Machine-learning estimates (not first-principles results):

formula; space group; theory; energy of formation [eV/atom]
stannite-type SnCoCu2Se4; -; ML-r²SCAN; -0.35
ordered Ga0.4Al0.6; P-3m1, No. 164; ML-r²SCAN; 0.11